Estimates for ideal, clean interfaces

ML-estimated r2SCAN+rVV10 run on CuZn(110) on SiC(10−10) (4H structure) (remark: this method failed its lab check) finished: work of separation = 2.6 J/m²
ML-estimated r2SCAN+rVV10 run on CaAg(010) [Cmcm] with an YGa2(0001) [P6/mmm] overlayer finished: work of separation = 1.92 J/m²
ML-estimated r2SCAN+rVV10 run on I4/mcm Cr5B3(001) on Fd-3m Bi2Ir2O7(100) finished: work of separation = 4.14 J/m²
ML-estimated r2SCAN+rVV10 run on LaCuO2(01-12) [R-3m] with a Ti(10-10) [P63/mmc] overlayer (remark: this method failed a lab check: work of separation) finished: work of separation = 2.6 J/m²
ML-estimated r2SCAN+rVV10 run on I41/amd Mo2N(100) on P4/mmm BaNb4O6(100) finished: work of separation = 4.51 J/m²
ML-estimated r2SCAN+rVV10 run on CuInSe2(101) [I-42d] with a Cu2GeTe3(010) [Imm2] overlayer (remark: this method failed a lab check: work of separation) finished: work of separation = 0.37 J/m²
ML-estimated r2SCAN+rVV10 run on Ba3SiO5(001) [I4/mcm] with a MgCu2(100) [Fd-3m] overlayer (remark: this method failed a lab check: work of separation) finished: work of separation = 1.13 J/m²
ML-estimated r2SCAN+rVV10 run on RbErO2(10-14) [R-3m] with an In(101) [I4/mmm] overlayer (remark: this method failed a lab check: work of separation) finished: work of separation = 0.67 J/m²
ML-estimated r2SCAN+rVV10 run on CoGe2(201) [Cmce] with a V2GaC(0001) [P63/mmc] overlayer finished: work of separation = 4.36 J/m²
ML-estimated r2SCAN+rVV10 run on Pt3Sn(111) in contact with HfSi(210) (remark: this method has passed no lab check, and failed one on pairs that react) finished: work of separation = 3.47 J/m²
ML-estimated r2SCAN+rVV10 run on I4/mmm In(101) on Fm-3m SrF2(110) (remark: this method failed a lab check: work of separation) finished: work of separation = 0.36 J/m²
ML-estimated r2SCAN+rVV10 run on Al(111) [Fm-3m] with a WC(10-11) [P-6m2] overlayer finished: work of separation = 3.89 J/m²
ML-estimated r2SCAN+rVV10 run on CoSb3(110) [Im-3] with a CuAl2(211) [I4/mcm] overlayer (remark: this method failed a lab check: work of separation) finished: work of separation = 2.01 J/m²
ML-estimated r2SCAN+rVV10 run on HfO2(100) [P42/nmc] with a Zr2Se(110) [Pnnm] overlayer (remark: this method failed a lab check: work of separation) finished: work of separation = 2.42 J/m²
ML-estimated r2SCAN+rVV10 run on Pm-3m NbIr3(110) on Fm-3m K2Te(111) (remark: this method failed a lab check: work of separation) finished: work of separation = 1.4 J/m²
ML-estimated r2SCAN+rVV10 run on IrO2(110) [P42/mnm] with a SrTl(100) [Pm-3m] overlayer finished: work of separation = 3.41 J/m²
ML-estimated r2SCAN+rVV10 run on R-3 SbI3(01-12) on R-3c CaCO3(10-14) finished: work of separation = 0.29 J/m²
ML-estimated r2SCAN+rVV10 run on P4/mbm Hf3Ge2(111) on P6422 TaSi2(10-10) finished: work of separation = 3.74 J/m²
ML-estimated r2SCAN+rVV10 run on LaRhO3(001) [Pnma] with a LaLuO3(100) [Pnma] overlayer finished: work of separation = 2.93 J/m²
ML-estimated r2SCAN+rVV10 run on CuCrO2(11-20) [R-3m] with an YAg(110) [Pm-3m] overlayer (remark: this method failed a lab check: work of separation) finished: work of separation = 2.68 J/m²
ML-estimated r2SCAN+rVV10 run on SiSe2(010) [Ibam] with a Cu(111) [Fm-3m] overlayer (remark: this method failed a lab check: work of separation) finished: work of separation = 0.48 J/m²
ML-estimated r2SCAN+rVV10 run on Cu3Au(111) in contact with Ti-terminated Ti5Si3(0001) (remark: this method has passed no lab check, and failed one on pairs that react) finished: work of separation = 3.72 J/m²
ML-estimated r2SCAN+rVV10 run on AuSn(10-10) [P63/mmc] with a Ti2N(111) [P42/mnm] overlayer finished: work of separation = 2.69 J/m²
ML-estimated r2SCAN+rVV10 run on ThN(100) [Fm-3m] with a ZrRu(100) [Pm-3m] overlayer finished: work of separation = 3.39 J/m²
ML-estimated r2SCAN+rVV10 run on CdP2(010) [Pna21] with a ScNbO4(010) [P2/c] overlayer finished: work of separation = 0.6 J/m²
ML-estimated r2SCAN+rVV10 run on Sc2O2S(0001) [P63/mmc] with a Mo2N(001) [I41/amd] overlayer (remark: this method failed a lab check: work of separation) finished: work of separation = 1.9 J/m²
ML-estimated r2SCAN+rVV10 run on P-6m2 TaN(10-11) on Fm-3m Pt(110) finished: work of separation = 5.5 J/m²
ML-estimated r2SCAN+rVV10 run on Ra(100) [Im-3m] with a ThRh3(100) [Pm-3m] overlayer finished: work of separation = 2.54 J/m²
ML-estimated r2SCAN+rVV10 run on Hf2Si(211) [I4/mcm] with a CoGa(111) [Pm-3m] overlayer finished: work of separation = 4.45 J/m²
ML-estimated r2SCAN+rVV10 run on ZnAl2Te4(100) [I-4] with a NbN(10-10) [P-6m2] overlayer (remark: this method failed a lab check: work of separation) finished: work of separation = 0.3 J/m²
ML-estimated r2SCAN+rVV10 run on TiO2(110) [P42/mnm] with a MgPdF6(01-12) [R-3] overlayer finished: work of separation = 0.35 J/m²
ML-estimated r2SCAN+rVV10 run on SrS2(112) [I4/mcm] with an AlF3(11-20) [R-3c] overlayer finished: work of separation = 0.82 J/m²